Estimates, from a fitted model

Columns: ML-estimated hardness H [GPa]; ML-estimated average volume per atom [Å³]; ML-estimated room-temperature thermal conductivity [W m⁻¹ K⁻¹]; ML-estimated enthalpy of formation ΔH_f [eV/atom]; ML-estimated Debye temperature θ_D [K]
PtFe2 2.90 13.6 40 -0.15 290
Ta0.98Fe0.02 1.73 18.0 39 -0.02 256
CeN6 2.86 14.5 3.5 -0.06 297
Ta2CaSr3O9 8.3 14.0 2.3 -3.3 428
La2.4Yb0.6NbO7 7.4 14.3 1.3 -3.6 402
GdTe12 [Fm-3m] 0.98 33 6.1 -0.25 153
Ta3Ge 9.4 17.1 12 -0.24 257
DyCRh3 4.16 14.1 6.3 -0.56 338
K2Al3AgSe6 [C2/c] 1.44 27 0.74 -1.2 194
Al1.5Ga0.5Fe3Si3 8.5 12.5 6.0 -0.38 624
Cu2Sn(AsO3)2 3.20 13.7 1.7 -1.3 304
Ta0.99Re0.01 1.22 18.1 51 -0.03 255
Ta2CdS6 [C2/m] 1.93 21 3.1 -1.0 214
PdSi4 8.8 16.0 19 -0.18 463
Pr0.85Ho0.15O1.4H0.2 7.4 14.9 1.5 -3.5 355
V5Se8 3.93 18.8 2.3 -0.9 284
Ga2Be3Si6O18 12.9 11.7 9 -3.0 732
Fe2.7V0.3Ge 6.8 12.2 7.1 -0.14 403
Ga5La3O12 [Ia-3d] 12.4 12.9 6.1 -2.9 486
Re0.2Rh0.8 2.92 13.8 78 -0.07 451
LiTlO 1.45 16.5 2.6 -1.3 173
ordered Mg0.5Cd0.5Pt 3.29 16.0 170 -0.62 262
O9Sb2Ti2 10.3 11.2 9 -2.4 600
Rb5Se3 0.53 38 0.9 -1.2 148